Machine-learning estimates, not calculations

[estimated r²SCAN+rVV10] monoclinic NbSb2(10-1) on top of trigonal Sc2C(0001): ideal work of separation (W_sep) = 2.39 J/m²
[estimated r²SCAN+rVV10] cubic PbSe(110) on top of hexagonal Ba4Ta2O9(0001): ideal work of separation (W_sep) = 0.71 J/m²
[estimated r²SCAN+rVV10] rhombohedral Zr3O(0001) on top of tetragonal BaTiO3(100) (remark: this method failed a lab check: work of separation): ideal work of separation (W_sep) = 3.26 J/m²
[estimated r²SCAN+rVV10] hexagonal TaSi2(0001) on top of rhombohedral Cs2O(0001) (remark: this method failed a lab check: work of separation): ideal work of separation (W_sep) = 0.51 J/m²
[estimated r²SCAN+rVV10] cubic LaPt2(111) on top of hexagonal Pd2Si(0001): ideal work of separation (W_sep) = 3.09 J/m²
[estimated r²SCAN+rVV10] cubic Ir(100) on top of orthorhombic SrRuO3(100): ideal work of separation (W_sep) = 2.71 J/m²
[estimated r²SCAN+rVV10] cubic LaBi(100) on top of cubic HfIr3(111): ideal work of separation (W_sep) = 2.56 J/m²
[estimated r²SCAN+rVV10] MgWO4(010) covered by Ga(010) (remark: this method failed a lab check: a work of adhesion's change between two substrates): separation work = 0.3 J/m²
[estimated r²SCAN+rVV10] ZnO(10−10) covered by Ga(010) (remark: this method failed a lab check: a work of adhesion's change between two substrates): separation work = 1.52 J/m²
[estimated r²SCAN+rVV10] tetragonal CoSn2(100) on top of monoclinic TaAs2(20-1): ideal work of separation (W_sep) = 1.32 J/m²
[estimated r²SCAN+rVV10] Fd-3m Bi2Ru2O7(110) on Pnnm CaCl2(010) (remark: this method failed a lab check: work of separation): ideal work of separation (W_sep) = 0.71 J/m²
[estimated r²SCAN+rVV10] tetragonal Ta5Si3(101) on top of hexagonal SrAg5(11-21): ideal work of separation (W_sep) = 2.74 J/m²